Estimated by a model fitted to DFT

Within ML-estimated r2SCAN+rVV10, Ta(110) bonded to Si-terminated Mo₃Si(110) (A15 structure) (remark: this method has passed no lab check, and failed one on pairs that react) is found to have a work of separation (WoS) of 4.31 J/m².

Within ML-estimated r2SCAN+rVV10, tetragonal NbPd₃(112)/monoclinic MoO₂(010) is found to have a work of interfacial separation of 2.07 J/m².

tetragonal Hf₃Ge(100)/hexagonal Ru(101̄0) was studied in ML-estimated r2SCAN+rVV10, where its work of interfacial separation equals 5.01 J/m².

Ti(0001) bonded to Ni₂B(101) (CuAl2 structure) was studied in ML-estimated r2SCAN+rVV10 (remark: this method has passed no lab check, and failed one on pairs that react), where its work of separation (WoS) equals 5.33 J/m².

Within ML-estimated r2SCAN+rVV10, trigonal Ti₂O(0001)/cubic BeSe(110) (remark: this method failed a lab check: work of separation) is found to have a work of interfacial separation of 2.19 J/m².

Within ML-estimated r2SCAN+rVV10, hexagonal TaB₂(101̄1)/orthorhombic ScGe₂(010) is found to have a work of interfacial separation of 2.27 J/m².

tetragonal TaTe₄(100)/cubic TaIr₃(111) was studied in ML-estimated r2SCAN+rVV10, where its work of interfacial separation equals 1.83 J/m².

Within ML-estimated r2SCAN+rVV10, C2/c Y2MoO6(010) on P-31m BaSb2O6(10-11) is found to have a work of interfacial separation of 1.49 J/m².

R-3m PtCoO2(0001) on I4/mmm Rb2HgO2(001) was studied in ML-estimated r2SCAN+rVV10 (remark: this method failed a lab check: work of separation), where its work of interfacial separation equals 0.96 J/m².

bcc W(110)/rhombohedral KLaS₂(101̄4) was studied in ML-estimated r2SCAN+rVV10 (remark: this method failed a lab check: work of separation), where its work of interfacial separation equals 1.16 J/m².

Ti(0001) on BaWO4(101) (scheelite structure) was studied in ML-estimated r2SCAN+rVV10 (remark: this method failed a lab check: a work of adhesion's change between two substrates), where its work of separation (WoS) equals 1 J/m².

L12 ScRh₃(111)/hexagonal LiPd(101̄1) was studied in ML-estimated r2SCAN+rVV10, where its work of interfacial separation equals 3 J/m².

Within ML-estimated r2SCAN+rVV10, orthorhombic BaPd(010)/fcc Ac(100) is found to have a work of interfacial separation of 0.9 J/m².

Cmcm Hf3AlN(001) on Pa-3 CuS2(100) was studied in ML-estimated r2SCAN+rVV10, where its work of interfacial separation equals 3.94 J/m².

C15 LuIr₂(111)/hexagonal Mg(0001) was studied in ML-estimated r2SCAN+rVV10, where its work of interfacial separation equals 3.53 J/m².

Within ML-estimated r2SCAN+rVV10, orthorhombic Ru₄Si₃(010)/rhombohedral InF₃(011̄2) (remark: this method failed a lab check: work of separation) is found to have a work of interfacial separation of 1 J/m².

Within ML-estimated r2SCAN+rVV10, Cmcm CaTi2O4(010) on Fm-3m LaSe(100) is found to have a work of interfacial separation of 1.28 J/m².

rhombohedral PdCoO₂(011̄5)/orthorhombic IrGe(011) was studied in ML-estimated r2SCAN+rVV10, where its work of interfacial separation equals 2.39 J/m².

Within ML-estimated r2SCAN+rVV10, hexagonal Co(0001)/orthorhombic BaBr₂(101) (remark: this method failed a lab check: work of separation) is found to have a work of interfacial separation of 0.51 J/m².

orthorhombic CaAg(010)/trigonal SrMg₂Sb₂(0001) was studied in ML-estimated r2SCAN+rVV10 (remark: this method failed a lab check: work of separation), where its work of interfacial separation equals 1.03 J/m².

Fddd TiSi2(001) on I4/m Nb4N5(100) was studied in ML-estimated r2SCAN+rVV10, where its work of interfacial separation equals 2.36 J/m².

Within ML-estimated r2SCAN+rVV10, palmierite-type Ba₃V₂O₈(0001)/ferroelectric orthorhombic ZrO₂(210) is found to have a work of interfacial separation of 0.95 J/m².

Within ML-estimated r2SCAN+rVV10, cubic ErSb(100)/rhombohedral NiTiO₃(0001) (remark: this method failed a lab check: work of separation) is found to have a work of interfacial separation of 1.71 J/m².

Pd(111) bonded to TiC(110) (rock salt structure) was studied in ML-estimated r2SCAN+rVV10 (remark: this method has passed no lab check, and failed one on pairs that react), where its work of separation (WoS) equals 4.36 J/m².